Surrogate-model predictions

With ML-r2SCAN+rVV10, we obtain for a film of Ta5B6 (010) [Cmmm] on TbZn (100) [Pm-3m] a work of separation of 4 J/m².
Calculations on a film of Hf2Ge (101) [I4/mcm] on Ba3In2O6 (001) [I4/mmm] with ML-r2SCAN+rVV10 (remark: this method failed a lab check: work of separation) yield a work of separation of 1.99 J/m².
Calculations on a film of hafnium ditelluride (0001) [P-3m1] on germanium selenide (100) [Pnma] with ML-r2SCAN+rVV10 (remark: this method failed a lab check: work of separation) yield a work of separation of 0.33 J/m².
With ML-r2SCAN+rVV10, we obtain for a film of Pt3Ge (112) [I4/mcm] on Ga2AsP (112) [P-4m2] [zincblende (110)] (remark: this method failed a lab check: work of separation) a work of separation of 2.02 J/m².
Calculations on a film of Ca3SiO (001) [Pnma] on potassium auride oxide (110) [Pm-3m] with ML-r2SCAN+rVV10 yield a work of separation of 0.95 J/m².
With ML-r2SCAN+rVV10, we obtain for a film of molybdenum monocarbide (10-10) [P-6m2] on palladium monogermanide (111) [Pnma] a work of separation of 2.73 J/m².
With ML-r2SCAN+rVV10, we obtain for the niobium (110)–rock salt-type strontium oxide (001) interface (remark: this method failed a lab check: a work of adhesion's change between two substrates) a work of separation of 1.29 J/m².
Calculations on a film of VNi3 (101) [I4/mmm] on dirhodium phosphide (111) [Fm-3m] with ML-r2SCAN+rVV10 yield a work of separation of 4.06 J/m².